| crystal | symmetry | case | method | remark | result |
|---|---|---|---|---|---|
| Sr6AsSn4 | Cmcm | - | ML-r2SCAN+rVV10 | - | unscreened plasma frequency 1.5 eV |
| F-43m zinc selenide (110) grown on P4_2/mnm chromium dioxide (100) | - | - | ML-r2SCAN+rVV10 | this method failed a lab check | interface separation energy 0.6 J/m^2 |
| Ni4Ga3Sb | P4bm | - | ML-r2SCAN+rVV10 | - | ΔHf -0.3 eV/atom |
| K2AuP | Cmcm | V_P center | ML-HSE06 | further charges may be stable | ε(1+/0) − Ev 1.4 eV |